compound, space group, system, theory, isotopically pure lattice thermal conductivity [W/(m K)]
Ba3GdTi6Mn3BiS21, C2/c, T = 300 K, ML-r2SCAN meta-GGA, 1.0